Estimated by a model fitted to DFT

According to ML-predicted r²SCAN+rVV10, Na(110) on Al-ended Ta2AlC(0001) (211 MAX structure) (remark: this method has passed no lab check, and failed one on pairs that react) has an interfacial work of separation of 1.2 J/m2.
According to ML-predicted r²SCAN+rVV10, cubic V₃Si(100) on hexagonal Pt₂Si₃(0001) has an interfacial work of separation of 3.8 J/m2.
According to ML-predicted r²SCAN+rVV10, orthorhombic ThSe₂(100) on tetragonal NaMgAs(001) has an interfacial work of separation of 0.4 J/m2.
At the ML-predicted r²SCAN+rVV10 level, trigonal Ta₂C(011̄1) on cubic Cu₃Au(110) shows an interfacial work of separation of 3.2 J/m2.
According to ML-predicted r²SCAN+rVV10, Pnma HfSi(210) on Pnma Ni2Si(100) has an interfacial work of separation of 3.4 J/m2.
At the ML-predicted r²SCAN+rVV10 level, orthorhombic SrSn(010) on triclinic CaGe₂O₅(010) (remark: this method failed a lab check: work of separation) shows an interfacial work of separation of 0.8 J/m2.
At the ML-predicted r²SCAN+rVV10 level, hexagonal WN(101̄0) on hexagonal WS₂(0001) (remark: this method failed a lab check: work of separation) shows an interfacial work of separation of 0.4 J/m2.
At the ML-predicted r²SCAN+rVV10 level, orthorhombic Sb₂Se₃(100) on cubic SrTiO₃(100) shows an interfacial work of separation of 0.4 J/m2.
At the ML-predicted r²SCAN+rVV10 level, Ir(111) in contact with Li₃PO₄(010) (lithiophosphate structure) (remark: this method failed a lab check: a work of adhesion's change between two substrates) shows an interfacial work of separation of 0.8 J/m2.
According to ML-predicted r²SCAN+rVV10, Mg(0001) in contact with TiSi(110) (FeB structure) (remark: this method has passed no lab check, and failed one on pairs that react) has an interfacial work of separation of 1.5 J/m2.
According to ML-predicted r²SCAN+rVV10, monoclinic ZnAs₂(100) on rhombohedral NdAlO₃(101̄4) has an interfacial work of separation of 0.6 J/m2.
At the ML-predicted r²SCAN+rVV10 level, rock-salt GdSb(100) on hexagonal V₂AlC(101̄0) shows an interfacial work of separation of 1.8 J/m2.
At the ML-predicted r²SCAN+rVV10 level, hexagonal MoN(101̄0) on rhombohedral Ni₃Se₂(112̄0) shows an interfacial work of separation of 3.2 J/m2.
According to ML-predicted r²SCAN+rVV10, I4/mcm Ta2Ni(110) on Pm-3m YPt3(111) has an interfacial work of separation of 4.8 J/m2.
According to ML-predicted r²SCAN+rVV10, Fm-3m HfN(100) on Fm-3m CaO(100) (remark: this method failed a lab check: work of separation) has an interfacial work of separation of 0.7 J/m2.
At the ML-predicted r²SCAN+rVV10 level, orthorhombic NiGe(001) on rhombohedral RbLaO₂(101̄4) (remark: this method failed a lab check: work of separation) shows an interfacial work of separation of 1 J/m2.
At the ML-predicted r²SCAN+rVV10 level, Pm-3m HoRh(111) on P21/c MoO2(10-1) shows an interfacial work of separation of 2.4 J/m2.
At the ML-predicted r²SCAN+rVV10 level, P21/m TaSe3(001) on P63mc GaN(10-10) (remark: this method failed a lab check: work of separation) shows an interfacial work of separation of 0.6 J/m2.
According to ML-predicted r²SCAN+rVV10, bcc Mo(100) on WC-type MoP(101̄0) has an interfacial work of separation of 5.2 J/m2.
At the ML-predicted r²SCAN+rVV10 level, perovskite GdScO₃(001) on orthorhombic Na₂S₅(110) shows an interfacial work of separation of 1.1 J/m2.
According to ML-predicted r²SCAN+rVV10, cubic Cu₃Au(111) on bcc Li(110) has an interfacial work of separation of 2.2 J/m2.
At the ML-predicted r²SCAN+rVV10 level, hexagonal Ti(0001) on tetragonal NbAs(101) shows an interfacial work of separation of 4.1 J/m2.
At the ML-predicted r²SCAN+rVV10 level, K(110) in contact with Mo₂N(101) (anti-anatase structure) (remark: this method has passed no lab check, and failed one on pairs that react) shows an interfacial work of separation of 1.4 J/m2.
According to ML-predicted r²SCAN+rVV10, cubic HfW₂(110) on tetragonal MgF₂(110) (remark: this method failed a lab check: work of separation) has an interfacial work of separation of 1 J/m2.